{"compound": "rhombohedral platinum(10-11)", "space_group": "R3m", "method": "an ML model of the study of adsorption in HSE06 (starting from r²SCAN's structures)", "F adsorption energy (HSE06) [eV]": 0.8}
{"compound": "monoclinic arsenic dioxide", "space_group": "C2", "method": "ML-DFT-HSE06", "high-frequency dielectric constant": 3.4}
{"compound": "P63/mmc Ru(10-10) on Pbam Bi2Al4O9(100)", "method": "ML-r²SCAN+rVV10", "remark": "this method failed a lab check", "work of separation [J/m^2]": 1.5}
{"compound": "trigonal SnAs4Se7", "space_group": "P-3m1", "method": "ML-r²SCAN+rVV10", "effective hole mass [m0]": 0.4}
{"compound": "AsCo(PO4)2", "space_group": "P21/m", "method": "ML-DFT-HSE06", "predicted band-gap energy [eV]": 3.5}
{"compound": "cubic Ba2AuAs", "space_group": "Fm-3m", "method": "ML-r²SCAN and r²SCAN+rVV10", "static εr": 30}
{"compound": "β-Al1.25In0.25Ga0.5O3/β-Al1.5Ga0.5O3 on β-Al0.5In0.25Ga1.25O3(001)", "method": "an ML model of a dielectric-dependent hybrid + SOC", "remark": "this method failed a lab check", "hole barrier from β-Al1.25In0.25Ga0.5O3 into β-Al1.5Ga0.5O3 [eV]": 0.1}
{"compound": "monoclinic MgCuAs2O7", "space_group": "P2_1/c", "system": "neutral As vacancy defect, under arsenic-rich conditions", "method": "ML-DFT-r2SCAN", "formation energy E_f [eV]": 8.1}
{"compound": "orthorhombic HfZrAl2Cu2S8", "space_group": "Imma", "system": "Cu vacancy defect", "method": "ML-r²SCAN with HSE06 band edges", "remark": "further charges may be stable", "(0/1−) acceptor level above the valence band [eV]": 0.0}
{"compound": "orthorhombic Ba2OS", "space_group": "Pmmn", "method": "ML-DFT-r2SCAN", "lattice contribution to the thermal conductivity at 300 K (directional average, single isotope per element, r2SCAN + BTE) [W/(m K)]": 2.4}
{"compound": "cubic Au3Hg(221)", "space_group": "Pm-3m", "method": "ML-DFT-r2SCAN", "γ_surf [J/m^2]": 0.6}
{"compound": "hexagonal actinium trifluoride", "space_group": "P6_3cm", "method": "ML-DFT-HSE06", "predicted band-gap energy [eV]": 9.2}
{"compound": "triclinic LiAlBr2Cl2", "space_group": "P1", "system": "temperature: 300 K", "method": "ML-r²SCAN+rVV10", "isotopically pure lattice thermal conductivity [W/(m K)]": 0.8}
{"compound": "BaBiO3(10-1) [C2/m]/Bi2O3(010) [P2_1/c] stack", "method": "ML-r²SCAN+rVV10 with HSE06 band edges", "hole barrier from BaBiO3 into Bi2O3 [eV]": 0.9}
{"compound": "MnIr2Al3", "space_group": "P4/mmm", "system": "(001) surface", "method": "ML-DFT-r2SCAN", "γ_surf [J/m^2]": 2.0}
{"compound": "orthorhombic ZnBe3O4", "space_group": "Pmn2_1", "method": "ML-DFT-HSE06", "predicted band-gap energy [eV]": 6.4}
{"compound": "Ba2SrSn2O7", "space_group": "I4/mmm", "system": "Sn migration by the vacancy mechanism, charge: 3, path: the easiest", "method": "ML-r²SCAN on a learned potential's paths", "migration energy ΔEm [eV]": 2.6}
{"compound": "orthorhombic Ca4AuSn3", "space_group": "Pmm2", "system": "Ca/Sn site exchange, charge: 0", "method": "ML-DFT-r2SCAN", "formation energy of a close antisite pair [eV]": 2.2}
{"compound": "Nb3Pt/N-terminated diamond(001)", "method": "ML-DFT-r2SCAN", "interface energy [J/m^2]": 2.5}
{"compound": "orthorhombic Te5Si(131)", "space_group": "Cmmm", "method": "ML-DFT-r2SCAN", "E_vac − EF [eV]": 4.7}
{"compound": "LaBi3O6", "space_group": "P21", "system": "(010) surface", "method": "ML-DFT-r2SCAN", "E_vac − E_VBM [eV]": 5.2}
{"compound": "tetragonal Y6Ta3Zn4N9", "space_group": "P-42m", "method": "ML-r²SCAN+rVV10", "bulk modulus B [GPa]": 164}
{"compound": "Th6Np2Sb4Pd3Ru9", "space_group": "Cm", "method": "ML-DFT-r2SCAN", "ΔEf [eV atom⁻¹]": -0.7}
{"compound": "orthorhombic Nb3AuC2(010)", "space_group": "Pca2_1", "method": "ML-DFT-r2SCAN", "E_vac − EF [eV]": 4.6}